ZnPtTi (space group Pnma, no. 62), (102) facet by ML-r2SCAN => work function 4.12 eV
Ag2Ca2B (space group Immm, no. 71) by ML-r2SCAN => bulk modulus 52 GPa
a-Mg0.66Na0.34O0.316N0.343 by ML-r2SCAN+rVV10 (remark: a learned potential made the glass) => density 2.67 g/cm³
Pt2Nb (space group Cmcm, no. 63), (001) facet by ML-r2SCAN => adsorption energy of NH3 by r2SCAN -1.10 eV